Q: What does ML-r2SCAN+rVV10 give for Nb(110) on a MoB(112) substrate (remark: this method failed a lab check)?
A: The W_sep is 4.79 J/m2.

Task: estimate the ML-r2SCAN+rVV10 result for W(110) on a WO3(010) substrate (remark: this method failed a lab check).
Answer: W_sep 1.76 J/m2

Task: estimate the ML-r2SCAN+rVV10 result for Pt(111) on a Ti-terminated TiB2(0001) substrate (remark: this method failed a lab check).
Answer: W_sep 6.21 J/m2

Q: What does ML-r2SCAN+rVV10 give for TiAl(101) on a Ti-terminated Ti2SnC(0001) substrate (remark: this method failed a lab check)?
A: The W_sep is 4.07 J/m2.

Task: estimate the ML-r2SCAN+rVV10 result for CuPd(110) on a Si-terminated V3Si(111) substrate (remark: this method failed a lab check).
Answer: W_sep 3.85 J/m2

Task: estimate the ML-r2SCAN+rVV10 result for Au(111) on LaScO3(100) (orthorhombic perovskite structure) (remark: this method failed a lab check).
Answer: W_sep 0.91 J/m2

Q: What does ML-r2SCAN+rVV10 give for TiN(001) on an YSi(111) substrate (remark: this method failed a lab check)?
A: The W_sep is 1.41 J/m2.

Q: What does ML-r2SCAN+rVV10 give for In(101) on an Al-terminated Ti2AlC(0001) substrate (remark: this method failed a lab check)?
A: The W_sep is 1.49 J/m2.

Q: What does ML-r2SCAN+rVV10 give for Sr(111) on a Nb2C(01−11) substrate (remark: this method failed a lab check)?
A: The W_sep is 1.70 J/m2.

Task: estimate the ML-r2SCAN+rVV10 result for Mo(110) on ZrO2(100) (polar orthorhombic hafnia structure) (remark: this method failed a lab check).
Answer: W_sep 2.22 J/m2

Q: What does ML-r2SCAN+rVV10 give for Cu(001) on a Mg2SiO4(100) substrate (remark: this method failed a lab check)?
A: The W_sep is 0.97 J/m2.

Task: estimate the ML-r2SCAN+rVV10 result for NiAl(110) on a NaF(001) substrate (remark: this method failed a lab check).
Answer: W_sep 0.40 J/m2

Q: What does ML-r2SCAN+rVV10 give for CoAl(110) on Li2SiO3(100) (lithium metasilicate structure) (remark: this method failed a lab check)?
A: The W_sep is 0.46 J/m2.

Task: estimate the ML-r2SCAN+rVV10 result for Y(0001) on a corundum-type In2O3(01−12) substrate (remark: this method failed a lab check).
Answer: W_sep 4.12 J/m2

Task: estimate the ML-r2SCAN+rVV10 result for Cu(001) on an YB-terminated YB2(11−21) substrate (remark: this method failed a lab check).
Answer: W_sep 2.97 J/m2

Task: estimate the ML-r2SCAN+rVV10 result for Li(110) on a PbF2(111) substrate (remark: this method failed a lab check).
Answer: W_sep 1.33 J/m2